Machine-learning estimates, not calculations

{"compound": "P63/mmc La(0001) on Fm-3m Rb2PtCl6(110)", "method": "ML-estimated r²SCAN+rVV10", "remark": "this method failed a lab check: work of separation", "work of separation [J m⁻²]": 2.5}
{"compound": "tetragonal Ta2B(101)/rhombohedral ZnSnF6(01-12)", "method": "ML-estimated r²SCAN+rVV10", "remark": "this method failed a lab check: work of separation", "work of separation [J m⁻²]": 3.1}
{"compound": "I41md TaP(101) on Pm-3m ZrRu(100)", "method": "ML-estimated r²SCAN+rVV10", "work of separation [J m⁻²]": 4.5}
{"compound": "trigonal Sc2C(0001)/tetragonal Cu2CdGeSe4(001)", "method": "ML-estimated r²SCAN+rVV10", "remark": "this method failed a lab check: work of separation", "work of separation [J m⁻²]": 2.5}
{"compound": "I4/mcm Ta2Si(211) on Im-3m Li(110)", "method": "ML-estimated r²SCAN+rVV10", "work of separation [J m⁻²]": 2.1}
{"compound": "orthorhombic HfTe5(010)/body-centered cubic Ta(110)", "method": "ML-estimated r²SCAN+rVV10", "work of separation [J m⁻²]": 2}
{"compound": "Cmc21 Ag2GeS3(100) on R-3m TlErS2(0001)", "method": "ML-estimated r²SCAN+rVV10", "work of separation [J m⁻²]": 0.2}
{"compound": "cubic LaZn(110)/monoclinic SrSiO3(11-1)", "method": "ML-estimated r²SCAN+rVV10", "remark": "this method failed a lab check: work of separation", "work of separation [J m⁻²]": 1.1}
{"compound": "C2/m As2Te3(001) on Pmc21 AlGaN2(100) [wurtzite (11-20)]", "method": "ML-estimated r²SCAN+rVV10", "work of separation [J m⁻²]": 0.7}
{"compound": "cubic Co2MnSi(111)/hexagonal NiSb(10-10)", "method": "ML-estimated r²SCAN+rVV10", "work of separation [J m⁻²]": 2.8}
{"compound": "tetragonal TiGa3(112)/hexagonal Ru7B3(10-10)", "method": "ML-estimated r²SCAN+rVV10", "work of separation [J m⁻²]": 3.9}
{"compound": "I4/mmm Ba2HfS4(001) on Fd-3m Gd2Ti2O7(100)", "method": "ML-estimated r²SCAN+rVV10", "work of separation [J m⁻²]": 0.8}
{"compound": "Tl(0001) on HfO2(100) (polar orthorhombic hafnia structure)", "method": "ML-estimated r²SCAN+rVV10", "remark": "this method failed a lab check: a work of adhesion's change between two substrates", "work of separation [J m⁻²]": 0.5}
{"compound": "cubic InP(100)/cubic InAs(100)", "method": "ML-estimated r²SCAN+rVV10", "work of separation [J m⁻²]": 3.2}
{"compound": "trigonal BaMg2As2(10-11)/trigonal CaMg2N2(10-11)", "method": "ML-estimated r²SCAN+rVV10", "work of separation [J m⁻²]": 0.9}
{"compound": "cubic ZrC(100)/orthorhombic FeSe2(010)", "method": "ML-estimated r²SCAN+rVV10", "remark": "this method failed a lab check: work of separation", "work of separation [J m⁻²]": 0.9}
{"compound": "Fd-3m LiGa(110) on Fm-3m TiN(100)", "method": "ML-estimated r²SCAN+rVV10", "work of separation [J m⁻²]": 1.1}
{"compound": "W(110) on Sr-ended SrHfO3(010) (orthorhombic perovskite structure)", "method": "ML-estimated r²SCAN+rVV10", "remark": "this method failed a lab check: a work of adhesion's change between two substrates", "work of separation [J m⁻²]": 1.2}
{"compound": "α-Ti3AlC2(0001)/cubic NdSe(100)", "method": "ML-estimated r²SCAN+rVV10", "work of separation [J m⁻²]": 2.1}
{"compound": "cubic Ir(100)/cubic SrHg(110)", "method": "ML-estimated r²SCAN+rVV10", "work of separation [J m⁻²]": 3.3}
{"compound": "cubic La(100)/rhombohedral Ni3S2(10-11)", "method": "ML-estimated r²SCAN+rVV10", "work of separation [J m⁻²]": 2.9}
{"compound": "hexagonal AlB2(10-11)/orthorhombic SrZnO2(001)", "method": "ML-estimated r²SCAN+rVV10", "remark": "this method failed a lab check: work of separation", "work of separation [J m⁻²]": 1.6}
{"compound": "cubic Co2MnSi(211)/face-centered cubic Au(100)", "method": "ML-estimated r²SCAN+rVV10", "work of separation [J m⁻²]": 3}
{"compound": "orthorhombic KAuO2(010)/cubic CoCr2O4(100)", "method": "ML-estimated r²SCAN+rVV10", "work of separation [J m⁻²]": 1}